Estimated by a model fitted to DFT

| compound | symmetry | case | method | result |
|---|---|---|---|---|
| bixbyite indium oxide | - | vacancy–O defect pair (V$_{\mathrm{In}}$–O$_{\mathrm{i}}$) | estimated HSE | E$_b$ (isolated defects minus complex) for (V$_{\mathrm{In}}$-O$_{\mathrm{i}}$)$^{••}$ from V$_{\mathrm{In}}^{•}$ + O$_{\mathrm{i}}^{•}$ 1.84 eV |
| HfO2 | Pca21 | W on Hf's site next to Zr on Hf's site | ML-predicted HSE | E$_b$ (isolated defects minus complex) for Fermi level at the conduction band minimum -0.35 eV |
| wurtzite gallium nitride | P6$_3$mc | Si–Be defect pair (Si$_{\mathrm{Ga}}$–Be$_{\mathrm{i}}$) | ML-estimated HSE | E$_b$ (isolated defects minus complex) for (Si$_{\mathrm{Ga}}$-Be$_{\mathrm{i}}$)$^{•}$ from Si$_{\mathrm{Ga}}^{•}$ + Be$_{\mathrm{i}}^{••}$ + 2 e⁻ -0.2 eV |
| 4H-SiC | P63mc | vanadium (V, which isn't a vacancy) on Si's site next to interstitial Cu | estimated HSE | E$_b$ (isolated defects minus complex) for (vanadium$_{\mathrm{Si}}$-Cu$_{\mathrm{i}}$)′′ from vanadium$_{\mathrm{Si}}$′ + Cu$_{\mathrm{i}}$′ 0.51 eV |
| cubic diamond (carbon) | - | Be–F defect pair (Be$_{\mathrm{C}}$–F$_{\mathrm{i}}$) | surrogate HSE | E$_b$ (isolated defects minus complex) for neutral pair from neutral constituents 3.58 eV |
| alpha-quartz SiO2 | P3221 | Ca on Si's site next to interstitial Be | ML-estimated HSE | E$_b$ (isolated defects minus complex) for (Ca$_{\mathrm{Si}}$-Be$_{\mathrm{i}}$)′ from Ca$_{\mathrm{Si}}$′′ + Be$_{\mathrm{i}}^{•}$ 3.26 eV |
| BN | F-43m | Si on N's site next to Sn on B's site | ML-predicted HSE | E$_b$ (isolated defects minus complex) for neutral pair from neutral constituents 4.51 eV |
| IGZO | P2/m | Lu–Mn defect pair (Lu$_{\mathrm{Zn}}$–Mn$_{\mathrm{Ga}}$), ordered alloy phase | ML-predicted HSE | E$_b$ (isolated defects minus complex) for Fermi level at the conduction band minimum 0.15 eV |
| w-aluminum nitride | - | Fe–Ti defect pair (Fe$_{\mathrm{Al}}$–Ti$_{\mathrm{Al}}$) | ML-HSE | E$_b$ (isolated defects minus complex) for (Fe$_{\mathrm{Al}}$-Ti$_{\mathrm{Al}}$)$^{•}$ from Fe$_{\mathrm{Al}}^{×}$ + Ti$_{\mathrm{Al}}^{•}$ 0.05 eV |
| alpha-germanium | - | In–Si defect pair (In$_{\mathrm{Ge}}$–Si$_{\mathrm{Ge}}$) | surrogate HSE | E$_b$ (isolated defects minus complex) for (In$_{\mathrm{Ge}}$-Si$_{\mathrm{Ge}}$)′ from In$_{\mathrm{Ge}}$′ + Si$_{\mathrm{Ge}}^{×}$ 0 eV |
| ZB gallium arsenide | - | F–Fe defect pair (F$_{\mathrm{As}}$–Fe$_{\mathrm{Ga}}$) | surrogate HSE | E$_b$ (isolated defects minus complex) for (F$_{\mathrm{As}}$-Fe$_{\mathrm{Ga}}$)′ from F$_{\mathrm{As}}^{×}$ + Fe$_{\mathrm{Ga}}$′ 0.7 eV |
| diamond cubic silicon | - | Pt–Cl defect pair (Pt$_{\mathrm{Si}}$–Cl$_{\mathrm{i}}$) | estimated HSE | E$_b$ (isolated defects minus complex) for Fermi level in the middle of the gap 0.96 eV |
| m-zirconia | - | Ba–Cl defect pair (Ba$_{\mathrm{Zr}}$–Cl$_{\mathrm{O}}$) | surrogate HSE | E$_b$ (isolated defects minus complex) for neutral pair from neutral constituents 4.01 eV |
| tetragonal SrTiO3 | I4/mcm | La on Sr's site next to Si on Ti's site | ML-HSE | E$_b$ (isolated defects minus complex) for Fermi level at the conduction band minimum -0.14 eV |
| alpha-quartz germanium dioxide | - | Br–Nb defect pair (Br$_{\mathrm{O}}$–Nb$_{\mathrm{Ge}}$) | ML-HSE | E$_b$ (isolated defects minus complex) for neutral pair from neutral constituents 0.67 eV |
| anatase titanium dioxide | - | Li–Sn defect pair (Li$_{\mathrm{Ti}}$–Sn$_{\mathrm{Ti}}$) | ML-estimated HSE | E$_b$ (isolated defects minus complex) for Fermi level at the conduction band minimum 0.04 eV |